Values estimated by a neural network for real and hypothetical materials:

Calculations on orthorhombic Cd4CrGeS8 (#26) with ML-hybrid DFT (HSE06) yield an estimated band gap of 1.30 eV.

With ML-hybrid DFT (HSE06), we obtain for monoclinic Tl2As2Se3S3 (#7) an estimated band gap of 1.99 eV.

With ML-hybrid DFT (HSE06), we obtain for trigonal Ta4CO (#164) an estimated band gap of 0.00 eV.

Calculations on monoclinic TiSi2N4 (#11) with ML-GW (G0W0@r2SCAN) yield an estimated band gap of 3.77 eV.

With ML-hybrid DFT (HSE06), we obtain for C12H12N2O6 (P-1) an estimated band gap of 3.57 eV.

With ML-hybrid DFT (HSE06), we obtain for orthorhombic ZnMg4O5 (#37) an estimated band gap of 4.47 eV.

With ML-GW (G0W0@r2SCAN), we obtain for rhombohedral ZnInPS (#160) an estimated band gap of 1.90 eV.

Calculations on Ir3S3I3Cl4 (P21/c) with ML-hybrid DFT (HSE06) yield an estimated band gap of 2.00 eV.

With ML-HSEsol, we obtain for trigonal SrZn2Ga2GeO8 (#164) an estimated band gap of 3.79 eV.

Calculations on triclinic In9SbTe4S8O13 (#2) with ML-hybrid DFT (HSE06) yield an estimated band gap of 1.59 eV.

Calculations on tetragonal Ba2US6 (#137) with ML-hybrid DFT (HSE06) yield an estimated band gap of 1.92 eV.

Calculations on NaBi3Te5Pb2Se4 (P21/m) with ML-DD-RSH-CAM with spin-orbit coupling yield an estimated band gap of 0.53 eV.

With ML-hybrid DFT (HSE06), we obtain for triclinic Ba2Zn7Ge2S3O18 (#2) an estimated band gap of 4.30 eV.

With ML-hybrid DFT (HSE06), we obtain for rhombohedral SrAg2GeTe4 (#160) an estimated band gap of 0.00 eV.

Calculations on orthorhombic CuSn3S10·H2S (#62) with ML-hybrid DFT (HSE06) yield an estimated band gap of 1.44 eV.

Calculations on orthorhombic Bi3VO6 (#73) with ML-hybrid DFT (HSE06) yield an estimated band gap of 2.10 eV.

With ML-hybrid DFT (HSE06), we obtain for tetragonal MgGaAlSnN4 (#114) an estimated band gap of 2.73 eV.

Calculations on orthorhombic CsLi3I4 (#63) with ML-hybrid DFT (HSE06) yield an estimated band gap of 5.06 eV.

With ML-hybrid DFT (HSE06), we obtain for orthorhombic CsCu2NbTe4 (#33) an estimated band gap of 1.63 eV.

With ML-HSEsol, we obtain for orthorhombic BeCdP2Se2 (#70) an estimated band gap of 1.60 eV.

Calculations on Fe15H15F2NO3 (P-1) with ML-hybrid DFT (HSE06) yield an estimated band gap of 1.68 eV.

Calculations on orthorhombic La2PdSe3 (#62) with ML-DD-r2SCANH with spin-orbit coupling yield an estimated band gap of 1.10 eV.

With ML-hybrid DFT (HSE06), we obtain for monoclinic Mg21Al2O24 (#12) an estimated band gap of 6.50 eV.

With ML-hybrid DFT (HSE06), we obtain for orthorhombic AcZrO2N (#62) an estimated band gap of 2.60 eV.